# Machine-learning estimates for real and hypothetical materials (not first-principles results)

hexagonal S2Se4W3 (P-6m2)
functional: ML-r2SCAN+rVV10
remark: without LO-TO splitting
ω_max(Γ): 424 cm-1

triclinic Br3Cu4I3Np6O14Zr2 (P-1)
functional: ML-DFT-r2SCAN
remark: without LO-TO splitting
ω_max(Γ): 690 cm-1

rhombohedral AlCo2Cr3S8 (R-3m)
functional: ML-DFT-r2SCAN
remark: without LO-TO splitting
ω_max(Γ): 397 cm-1

monoclinic Nb2O6Ti (Cm)
functional: ML-r2SCAN+U
remark: without LO-TO splitting
ω_max(Γ): 795 cm-1

monoclinic silver zirconium phosphate (C2/c)
functional: ML-DFT-r2SCAN
remark: without LO-TO splitting
ω_max(Γ): 1207 cm-1

KGdThTe6 (Imm2)
functional: ML-r2SCANh
remark: without LO-TO splitting
ω_max(Γ): 181 cm-1

NaAlMo2O8 (P-1)
functional: ML-DFT-r2SCAN
remark: without LO-TO splitting
ω_max(Γ): 1006 cm-1

triclinic Cu5In3Sb6SiTe3 (P1)
functional: ML-DFT-r2SCAN
remark: without LO-TO splitting
ω_max(Γ): 324 cm-1